{"formula": "(SiO2)0.81(Y2O3)0.167(Al2O3)0.024 glass", "xc": "ML-r2SCAN", "remark": "a learned potential made the glass", "estimated bandgap energy with band tails included [eV]": 4.7}
{"formula": "AgAlSnS4", "sg": "No. 95", "xc": "ML-r2SCAN", "estimated band gap [eV]": 1.2}
{"formula": "Nb2Mo2O11", "sg": "No. 12", "xc": "ML-r2SCAN", "high-frequency relative permittivity": 5.1}
{"formula": "Ca2CuZn2P3", "sg": "P63/mmc", "case": "Mg on Cu's site", "xc": "ML-r2SCAN with HSE06 band edges", "remark": "further charges may be stable", "(+1/0) defect level above the top of the valence band [eV]": 0.8}